Provenance: each value below was estimated by a machine-learned model emulating the named method, and none was calculated or measured. Some random noise has been added.

Surrogate HSE06 pairing energy (isolated neutral defects minus neutral pair, positive if bound) for Co at a site normally held by W directly beside the In_W substitutional defect in bulk 2H-WSe2: about 0.7 eV.
The surrogate HSE06 functional places the defect binding energy (pair and separate parts all uncharged, positive means bound) for B at a site normally held by Si as a nearest neighbour of Se substituting for Ge in SiGe at 1.4 eV.
With exchange and correlation described by surrogate r2SCAN, the segregation energy (energy change on moving the dopant from inside the semiconductor to its most stable interface site) for interstitial Ta at the junction of Mn5Ge3 and SiGe(110) (remark: an idealized interface) is -2.8 eV.
The table lists the surrogate HSE06 defect-pair binding energy (all species neutral, positive for attraction) for one Hf atom in place of a host Ge atom and substitutional Ca on the Ge site in adjacent positions in the SiGe (F-43m) lattice as 0.9 eV.
The value we adopt for the surrogate r2SCAN+rVV10 relaxed separation work (lower of the values for leaving the impurity on the film or on the substrate) of the V(110)/Ti5Si3(10-10) (Mn5Si3 structure) interface with F impurities at 5.3e14 cm⁻² (remark: this method has passed no lab check, and failed one on pairs that react) is about 2.7 J/m².
Evaluating the binding energy (cost of moving the two defects far apart, all species neutral) for an empty O lattice site directly beside the Pt_Hf substitutional defect in Hf0.5Zr0.5O2 in hafnia's polar orthorhombic form, with Hf and Zr in alternate (001) planes with surrogate HSE06 gives about 4.2 eV.
For the Al_i defect trapped by a vacant site bordered by four S in substitutional positions in germanium (remark: all defects neutral), the stepwise interstitial binding energy expected from surrogate HSE06 is 2.5 eV.
[surrogate HSE06] The binding energy (cost of moving the two defects far apart, all species neutral) for HfO2 (Pca21) with Ru at an interstitial site sitting right next to the Ru_i defect is about 0.1 eV.
Surrogate r2SCAN | the N_Si substitutional defect at the boundary between Si(110) and a film of ScNi2Ga (remark: an idealized interface) | segregation energy (best interface site versus semiconductor bulk, negative values favour pile-up) | about -3.03 eV
The surrogate HSE06 functional places the full dissociation energy (cost of separating the cluster into a vacancy and individual dopants, all neutral) for the SnCV complex in germanium at 0.8 eV.
Method: surrogate r2SCAN; property: best-site segregation energy (interface minus semiconductor interior); structure: substitutional Te on the Si site placed at the amorphous Y0.6B0.4O1.5-on-Si(001) interface (remark: an idealized interface; a learned potential made the glass); value: about -0.9 eV.
What does surrogate HSE06 give for the pair stabilization energy (energy saved by combining two neutral defects into a neutral complex) of a complex of La at a site normally held by Ga and Re substituting for Ga at nearest-neighbour separation in In0.5Ga0.5As, with In and Ga in alternate (001) planes (the real alloy is mostly random)? about 0.4 eV.
If you need the binding energy (cost of moving the two defects far apart, all species neutral) for the defect formed when a vacancy on the Si sublattice captures F at an interstitial site in SiGe, ordered as zinc blende (the real alloy is random), surrogate HSE06 gives 2.05 eV.
The surrogate HSE06 number for the binding energy (cost of moving the two defects far apart, all species neutral) of a pair of adjacent defects in Si (Fd-3m) comprising substitutional Mg and Na substituting for Si is about 2.1 eV.
Our surrogate r2SCAN+rVV10 estimate of the relaxed adhesion energy (work per area to split the interface, minimized over which surface keeps the impurity) for an interface holding 6.6 atoms of H per square nanometre between Li(110) and HfC(110) (rock salt structure) (remark: this method has passed no lab check, and failed one on pairs that react) is 2.53 J/m².
[surrogate HSE06] The pair binding energy for the nearest-neighbour configuration of N substituting for O and a single Ni interstitial in hexagonal La2O3 (remark: all defects neutral) is 3.88 eV.
In the case of one Nb atom in an interstitial position at the junction of ZrGe and Si(001) (remark: an idealized interface), the interfacial dopant segregation energy from surrogate r2SCAN is -2.95 eV.
